Estimates, from a fitted model

For each compound: ML-estimated lattice constant a [Å]; ML-estimated melting point [K]
NaSr4Ta3S12 (space group Im-3m) | 7.9 1449
CsAlCrF6 (space group Fd-3m) | 9.9 1173
cubic N$_{2.3}$Pt$_{1.7}$ (space group Pm-3n) | 6.4 1306
cubic Mo$_{13}$Cl (space group Fm-3c) | 8.9 2369
hexagonal Y$_{5}$Pb$_{1.5}$Sn$_{1.5}$ (space group P6$_{3}$/mcm) | 8.5 2071
rhombohedral Cr$_{2}$CaZnO$_{6}$ (space group R-3) | 7.0 1665
trigonal Zr(CuP)$_{2}$ (space group P-3m1) | 3.80 1653
hexagonal NdV$_{6}$Sn$_{6}$ (space group P6/mmm) | 5.66 1637
hexagonal CdIn$_{4}$Se$_{6}$O (space group P6$_{3}$mc) | 6.6 1200
tetragonal Lu$_{2}$FeNi$_{4}$Ge$_{2}$ (space group I4/mmm) | 7.0 1503
cubic SmIr (space group Pm-3m) | 3.56 1919
trigonal Sm$_{2}$SeS$_{2}$ (space group P-3m1) | 4.35 1956
trigonal BaAl$_{2}$H$_{2}$ (space group P-3m1) | 4.47 1096
tetragonal Cu$_{3}$As$_{0.23}$Sb$_{0.77}$S$_{4}$ (space group I-42m) | 5.45 921
hexagonal InRuO (space group P-62m) | 5.89 1536
hexagonal Tb$_{0.96}$Er$_{0.04}$V$_{6}$Sn$_{6}$ (space group P6/mmm) | 5.55 1655
tetragonal SrGa$_{2}$Pb$_{2}$ (space group P4/nmm) | 4.76 779
Cd8Pd5 (space group I-43m) | 8.7 1065
RbInO2 (space group R-3m) | 3.36 1767
tetragonal YPd$_{2}$Fe$_{10}$ (space group I4/mmm) | 7.9 1553
Hg3PSe4Br (space group P63mc) | 8.1 745
rhombohedral H$_{12}$LiMo$_{2}$O$_{14}$Rb$_{3}$ (space group R3c) | 10.4 574
cubic Ni$_{0.9}$Pd$_{0.1}$ (space group Fm-3m) | 4.78 1665
tetragonal Cd$_{2}$As (space group P4/nmm) | 6.07 862
GdInFe2 (space group Fm-3m) | 6.8 1416
rhombohedral Te$_{12}$P$_{5}$ (space group R3) | 7.9 572
Na2Li6MnH24W6O36 (space group R-3m) | 7.9 728
trigonal Cu$_{0.05}$PdTe$_{1.84}$Se$_{0.16}$ (space group P-3m1) | 4.24 964
Y0.23Er0.77PO4 (space group I41/amd) | 7.3 1885
Zr5Ru24 (space group I-43m) | 6.4 2102
tetragonal SrCu$_{2}$As$_{1.84}$Sb$_{0.16}$ (space group I4/mmm) | 4.28 1283
hexagonal VMoSi (space group P-62m) | 7.3 2268